Output of a DFT surrogate for materials that may not exist (not first-principles results).

Co$_{74}$B$_{13}$P$_{13}$ glass was studied in ML-r²SCAN (remark: a learned potential made the glass), where its density equals 8.03 g/cm³.
Mn$_{62}$Ta$_{13}$B$_{25}$ glass was studied in ML-r²SCAN (remark: a learned potential made the glass), where its density equals 8.29 g/cm³.
Within ML-r2SCAN+rVV10, amorphous Sb$_{5}$Te$_{40}$Se$_{55}$ (remark: a learned potential made the glass) is found to have a density of 5.10 g/cm³.
amorphous In59Al41 oxide was studied in ML-r2SCAN+rVV10 (remark: a learned potential made the glass), where its density equals 5.52 g/cm³.
Within ML-r2SCAN+rVV10, amorphous Al$_{0.62}$La$_{0.21}$Hf$_{0.17}$O$_{1.095}$N$_{0.327}$ (remark: a learned potential made the glass) is found to have a density of 5.24 g/cm³.
amorphous 60.9La$_{2}$O$_{3}$·10.9Bi$_{2}$O$_{3}$·10Nb$_{2}$O$_{5}$·18.2SiO$_{2}$ was studied in ML-r2SCAN+rVV10 (remark: a learned potential made the glass), where its density equals 6.16 g/cm³.
Within ML-r2SCAN+rVV10, amorphous Ge$_{9}$Se$_{37}$S$_{54}$ (remark: a learned potential made the glass) is found to have a density of 3.04 g/cm³.
Within ML-r2SCAN+rVV10, amorphous 38.5La$_{2}$O$_{3}$·51.9CaO·9.6Ta$_{2}$O$_{5}$ (remark: a learned potential made the glass) is found to have a density of 5.64 g/cm³.
amorphous In$_{15}$Ge$_{18}$Te$_{11}$Se$_{56}$ was studied in ML-r2SCAN+rVV10 (remark: a learned potential made the glass), where its density equals 4.89 g/cm³.
amorphous 75.8SiO$_{2}$·13B$_{2}$O$_{3}$·11.2Na$_{2}$O was studied in ML-r2SCAN+rVV10 (remark: a learned potential made the glass), where its density equals 2.21 g/cm³.
amorphous P75Ti25 was studied in ML-r²SCAN (remark: a learned potential made the glass), where its density equals 3.82 g/cm³.
Within ML-r2SCAN+rVV10, amorphous Zn$_{0.47}$Si$_{0.34}$Ca$_{0.19}$O$_{0.801}$N$_{0.36}$ (remark: a learned potential made the glass) is found to have a density of 3.88 g/cm³.
Within ML-r2SCAN+rVV10, amorphous Y42Hf40La18 oxide (remark: a learned potential made the glass) is found to have a density of 7.06 g/cm³.
amorphous As$_{26}$Sb$_{47}$Se$_{27}$ was studied in ML-r2SCAN+rVV10 (remark: a learned potential made the glass), where its density equals 5.56 g/cm³.
Within ML-r2SCAN+rVV10, amorphous 86.4GeO$_{2}$·13.6Y$_{2}$O$_{3}$ (remark: a learned potential made the glass) is found to have a density of 4.47 g/cm³.
Within ML-r2SCAN+rVV10, amorphous (ZnO)$_{0.925}$(In$_{2}$O$_{3}$)$_{0.054}$(Ga$_{2}$O$_{3}$)$_{0.022}$ (remark: a learned potential made the glass) is found to have a density of 5.69 g/cm³.
amorphous Pb$_{0.55}$P$_{0.45}$O$_{1.218}$N$_{0.305}$ was studied in ML-r2SCAN+rVV10 (remark: a learned potential made the glass), where its density equals 6.21 g/cm³.
Within ML-r2SCAN+rVV10, amorphous 30.3La$_{2}$O$_{3}$·59.2SiO$_{2}$·10.6Al$_{2}$O$_{3}$ (remark: a learned potential made the glass) is found to have a density of 4.45 g/cm³.
Within ML-r2SCAN+rVV10, amorphous 23.4In$_{2}$O$_{3}$·22.6Al$_{2}$O$_{3}$·35SiO$_{2}$·19SnO$_{2}$ (remark: a learned potential made the glass) is found to have a density of 4.67 g/cm³.
Co$_{82}$Zr$_{14}$Cr$_{4}$ glass was studied in ML-r²SCAN (remark: a learned potential made the glass), where its density equals 8.39 g/cm³.
Within ML-r²SCAN, amorphous Y67Ti21Al12 (remark: a learned potential made the glass) is found to have a density of 4.37 g/cm³.
Within ML-r2SCAN+rVV10, amorphous Si$_{0.7}$Mg$_{0.3}$O$_{1.113}$N$_{0.391}$ (remark: a learned potential made the glass) is found to have a density of 2.74 g/cm³.
amorphous Sr54Ba28Sc18 oxide was studied in ML-r2SCAN+rVV10 (remark: a learned potential made the glass), where its density equals 4.69 g/cm³.
amorphous Al46Zr33Zn21 oxide was studied in ML-r2SCAN+rVV10 (remark: a learned potential made the glass), where its density equals 4.47 g/cm³.